Approximate values: calculated results with some random noise added.

The approximate r²SCAN prediction for the dopant energy in bulk In0.5Ga0.5As relative to bulk InP of F_i at the In0.5Ga0.5As/InP(001) heterointerface (areal density 1.43 × 10¹⁴ cm⁻²) is about -0.03 eV.
Based on approximate r²SCAN, the dopant energy in bulk Al0.25Ga0.75As relative to bulk GaAs for the Al0.25Ga0.75As/GaAs(001) heterostructure with an interfacial As atom replaced by Sb (areal density 1.56 × 10¹⁴ cm⁻²) is estimated at about 0.0 eV.
Here the dopant energy in bulk In0.5Ga0.5As relative to bulk InP for beryllium substituted for gallium or indium at the interface between In0.5Ga0.5As and the InP(001) substrate (areal density 1.43 × 10¹⁴ cm⁻²) is given by approximate r²SCAN as about -0.22 eV.
The approximate r²SCAN number for the E(impurity in Ge) − E(impurity in Si) of Te in place of Ge or Si at the interface of Ge on Si(110) (1.59×10¹⁴ per cm²) is -0.2 eV.
When interstitial sodium at the interface of GaAs grown on (001)-oriented germanium (areal density 1.55 × 10¹⁴ cm⁻²) is treated with approximate HSE, the relative solute energy in bulk GaAs (solute in bulk Ge taken as zero) is about 0.11 eV.
System: oxygen substituted for arsenic or phosphorus at the interface between In0.5Ga0.5As and the InP(001) substrate (areal density 1.43 × 10¹⁴ cm⁻²); functional: approximate r²SCAN; dopant energy in bulk In0.5Ga0.5As relative to bulk InP: 0.20 eV.
The relative solute energy in bulk Si0.5Ge0.5 (solute in bulk Si taken as zero) that approximate HSE assigns to Cu as an interstitial at the interface of Si0.5Ge0.5 on Si(111) (1.95×10¹⁴ per cm²) (remark: another sort of site lies lower; the alloy is an ordered stand-in) is 0.05 eV.
Property: relative solute energy in bulk Si0.5Ge0.5 (solute in bulk Si taken as zero); system: Al in place of Ge or Si at the interface of Si0.5Ge0.5 on Si(111) (1.95×10¹⁴ per cm²) (remark: the alloy is an ordered stand-in); approximate r²SCAN value: about -0.4 eV.
Note on interstitial F at the Ge/Si(111) interface (areal density 1.95 × 10¹⁴ cm⁻²) (remark: another sort of site lies lower): E(impurity in Ge) − E(impurity in Si) with approximate HSE is 0.09 eV.
Next is the In0.5Al0.5P/In0.5Ga0.5P(001) heterostructure with an interfacial P atom replaced by Se (areal density 1.55 × 10¹⁴ cm⁻²), where approximate HSE puts the dopant energy in bulk In0.5Al0.5P relative to bulk In0.5Ga0.5P at -0.02 eV.
